SrPdSi2 (space group Cmcm) / ML-DFT (r2SCAN) / ħω_p 4.9 eV
LaCoSi3 (space group Cmmm) / ML-DFT (r2SCAN) / ħω_p 3.2 eV
Pd2PtTe4 (space group C2/m) / ML-DFT (r2SCAN) / ħω_p 4.3 eV
LaAu5Si3 (space group Pm-3m) / ML-DFT (r2SCAN) / ħω_p 4.2 eV
ScPd5Te (space group P4/mmm) / ML-DFT (r2SCAN) / ħω_p 3.1 eV
Fe8Si5Ge2W3 (space group Pca21) / ML-DFT (r2SCAN) / ħω_p 1.7 eV
CuAu2MgIn (space group P21/m) / ML-DFT (r2SCAN) / ħω_p 6.3 eV
Ti5Li2P2 (space group Cmce) / ML-DFT (r2SCAN) / ħω_p 1.7 eV